Output of a DFT surrogate for materials that may not exist (not calculations).

ML-DFT-HSE06 run on CaLaHf3Te4Se [R3m] finished: estimated VBM–CBM gap = 0.00 eV
ML-r2SCAN+rVV10 with HSE06 band edges run on ZrPtGe(001) [Pnma]/Si3N4(10-10) [P31c] (remark: this method failed a lab check) finished: Schottky barrier to the conduction band = 4.08 eV
ML-DFT-HSE06 run on GdAsO4 [#14] finished: high-frequency dielectric constant = 3.45
ML-r2SCAN+rVV10 on a learned potential's paths run on GeTe [Pnma], Ge migration by the vacancy mechanism, charge: 2, path: the easiest finished: E_mig = 0.93 eV
ML-DFT-HSE06 run on CdAg2O4 (112) [#88], from the bulk band edges finished: valence band maximum below the vacuum level = 7.66 eV
ML-r2SCAN+rVV10 with HSE06 band edges run on CdTe [#154], Te-on-Cd antisite (Te_Cd), in the growth that favours it most (remark: further charges may be stable) finished: formation energy with the Fermi level at midgap = 1.13 eV
ML-DFT-r2SCAN run on Sc3Si5 [#189], Sc/Si site exchange, charge: 0 finished: ΔE for site exchange of a nearby atom pair = 2.77 eV
ML-DFT-r2SCAN run on Ta2Sc3LaBaSi3O17 (001) [#2] finished: surface energy γ = 0.92 J m-2
ML-r2SCAN+rVV10 run on V2Bi4O11 [#1] finished: mh = 4.5 m0
an ML model of a learned potential run on amorphous Si18.8La11Al9.4O46.2N14.6 finished: density = 3.97 g/cc
ML-DFT-HSE06 run on CrPH31C21N4O6 [P212121] finished: estimated VBM–CBM gap = 3.57 eV
ML-DFT-r2SCAN run on ordered Mg0.5Cd0.5SnAs2 [#82] finished: high-frequency dielectric constant = 11.8